Rough figures, taken from calculations and perturbed at random

Task: estimate the approximate HSE06 result for the 1NN complex of the Al monovacancy with an empty N lattice site in wurtzite AlN (P63mc) (remark: at or just beyond a band edge in HSE06).
Answer: thermodynamic charge transition level (-2/-3) from the valence band 6.16 eV

Task: estimate the approximate HSE06 result for substitutional P on the N sublattice paired with a vacant N site in wurtzite GaN.
Answer: thermodynamic charge transition level (0/-1) from the valence band 2.93 eV

Q: What does approximate HSE06 give for a nearest-neighbor pair of the Sb vacancy and Ga at a Sb site in zinc-blende GaSb (remark: Ga_Sb–v_Sb(-3) can rearrange into a lower defect; the host may rearrange around Ga_Sb–v_Sb(-3); Ga_Sb–v_Sb can rearrange into a lower defect)?
A: The -1/-3 ionization level above the VBM is 0.62 eV.

Q: What does approximate HSE06 give for a magnesium atom occupying a silicon site next to phosphorus substituting for carbon in 4H-SiC?
A: The energy of the 0/-1 transition above the valence band top is 0.96 eV.

Task: estimate the approximate HSE06 result for a vacancy of Si next to interstitial F in zinc-blende SiGe (F-43m) (an ordered alloy) (remark: v_Si–F_i(-1) can rearrange into a lower defect; v_Si–F_i(-2) can rearrange into a lower defect).
Answer: -1/-2 level relative to the VBM 0.9 eV

Q: What does approximate HSE06 give for a complex of substitutional carbon on the silicon sublattice and a vacancy on the nitrogen site in beta-Si3N4 (remark: C_Si–v_N can rearrange into a lower defect)?
A: The thermodynamic charge transition level (-1/-2) from the valence band is 3.76 eV.

Task: estimate the approximate HSE06 result for La occupying one Al site paired with interstitial O at nearest-neighbour distance in α-Al2O3.
Answer: energy of the +1/0 transition above the valence band top 1.31 eV

Task: estimate the approximate HSE06 result for a complex of a single P atom replacing Te and one As atom in place of a host Te atom at nearest-neighbour separation in zinc-blende CdTe (F-43m) (remark: a lower state of As_Te–P_Te(+1) may be missing).
Answer: +1/-2 ionization level above the VBM 0.54 eV

Q: What does approximate HSE06 give for one W atom in place of a host In atom directly beside an interstitial H atom in InGaZnO4 (P2/m) (an ordered alloy)?
A: The transition level above valence band (+3/+2) is 2.48 eV.

Q: What does approximate HSE06 give for W at a Hf site paired with an O_i interstitial in monoclinic HfO2 (remark: W_Hf–O_i(+2) is lower with its parts further apart)?
A: The transition level for +2/0 relative to the VBM is 1.88 eV.

Task: estimate the approximate HSE06 result for the Ca_La-H_i pair in rhombohedral LaAlO3 (R-3c).
Answer: transition level above valence band (+1/0) 0.3 eV

Task: estimate the approximate HSE06 result for a complex of Cu in place of one Zn atom and Sn substituting for Zn in wurtzite ZnO (P63mc) (remark: at or just beyond a band edge in HSE06).
Answer: ε(+1/0) above the valence band maximum 3.04 eV

Task: estimate the approximate HSE06 result for a Mn_i interstitial beside Ga at a Si site in silicon.
Answer: +1/0 thermodynamic level (from VBM) 1.47 eV

Q: What does approximate HSE06 give for Al at a site normally held by Mg and one B atom in place of a host Mg atom on neighbouring sites in B1 MgO (remark: Al_Mg–B_Mg can rearrange into a lower defect)?
A: The transition level above valence band (+2/+1) is 5.11 eV.

Q: What does approximate HSE06 give for a N_O substitution in zircon-type HfSiO4?
A: The position of the +2/+1 level above the VBM is 1.09 eV.

Task: estimate the approximate HSE06 result for a Zn_In substitution in cubic In2O3 (remark: the host may rearrange around Zn_In(+1)).
Answer: (+1/0) level measured from the valence band maximum 0.45 eV

Task: estimate the approximate HSE06 result for Mg on Ga's site next to a vacancy of Ga in zinc-blende GaAs (F-43m) (remark: Mg_Ga–v_Ga can rearrange into a lower defect).
Answer: E(-2/-3) − E_VBM 0.54 eV

Task: estimate the approximate HSE06 result for a single Te vacancy in the first coordination shell of a vacancy left by a missing Te atom in zinc-blende ZnTe (remark: v_Te–v_Te can rearrange into a lower defect).
Answer: (+4/+2) level measured from the valence band maximum -0.08 eV

Q: What does approximate HSE06 give for the fluorine vacancy in fluorite CaF2?
A: The thermodynamic charge transition level (0/-1) from the valence band is 8.49 eV.

Task: estimate the approximate HSE06 result for the nearest-neighbour pair of substitutional C on the Si site and the Cu interstitial in alpha-quartz SiO2 (P3221) (remark: C_Si–Cu_i(-2) can rearrange into a lower defect; the host may rearrange around C_Si–Cu_i(-2); some electrons of C_Si–Cu_i(-2) may be the host's own; C_Si–Cu_i(-3) can rearrange into a lower defect; the host may rearrange around C_Si–Cu_i(-3); some electrons of C_Si–Cu_i(-3) may be the host's own; C_Si–Cu_i(-3) may not be converged; C_Si–Cu_i can rearrange into a lower defect).
Answer: transition level above valence band (-2/-3) 7.78 eV

Task: estimate the approximate HSE06 result for the nearest-neighbour configuration of the Mo vacancy and H at an interstitial site in bulk 2H-MoS2.
Answer: location of ε(0/-1) above the valence band edge 0.57 eV

Q: What does approximate HSE06 give for one Nb atom in place of a host Ti atom adjacent to Mg at a site normally held by Ti in tetragonal SrTiO3 (remark: sensitive to the host's soft mode; the perfect host can distort, which the reference lacks; the host may rearrange around Mg_Ti–Nb_Ti(+1))?
A: The +1/-1 thermodynamic level (from VBM) is 1.16 eV.

Task: estimate the approximate HSE06 result for the F_O-V_O pair in cubic Sc2O3 (Ia-3).
Answer: +1/0 ionization level above the VBM 5.04 eV

Task: estimate the approximate HSE06 result for Cd occupying one In site in the first coordination shell of a vacancy on the P sublattice in cubic InP (F-43m) (remark: at or just beyond a band edge in HSE06).
Answer: energy of the 0/-1 transition above the valence band top 1.36 eV

Q: What does approximate HSE06 give for Ta on the Hf sublattice with F occupying one O site as its nearest neighbour in Hf0.5Zr0.5O2 in hafnia's polar orthorhombic form, with Hf and Zr in alternate (001) planes (remark: F_O–Ta_Hf(-6) may not be converged; some electrons of F_O–Ta_Hf(-6) may be the host's own)?
A: The ε(-2/-6) referenced to the valence band edge is 5.61 eV.

Q: What does approximate HSE06 give for Si replacing a Ge atom beside substitutional F on the O sublattice in alpha-quartz GeO2 (P3121) (remark: F_O–Si_Ge(-1) has rearranged away from the named sites)?
A: The transition level above valence band (+1/-1) is 5.26 eV.

Q: What does approximate HSE06 give for N substituting for B paired with a B vacancy in h-BN?
A: The E(+1/0) − E_VBM is 1.63 eV.

Q: What does approximate HSE06 give for the Cd_Ga-Mg_Ga pair in zinc-blende GaP?
A: The thermodynamic 0/-1 level above the valence band is -0.27 eV.

Task: estimate the approximate HSE06 result for the 1NN complex of Cl substituting for O with an extra H atom between lattice sites in monoclinic ZrO2 (remark: at or just beyond a band edge in HSE06).
Answer: ε(-1/-2) above the valence band maximum 5 eV

Task: estimate the approximate HSE06 result for tin in place of one carbon atom beside a nitrogen atom occupying a carbon site in diamond.
Answer: transition level above valence band (+1/0) 3.88 eV

Task: estimate the approximate HSE06 result for substitutional Zn on the Ga sublattice in β-Ga2O3 (C2/m).
Answer: ε(0/-1) referenced to the valence band edge 0.59 eV

Q: What does approximate HSE06 give for substitutional gallium on the tin sublattice in cassiterite (SnO2)?
A: The thermodynamic charge transition level (+1/0) from the valence band is -0.23 eV.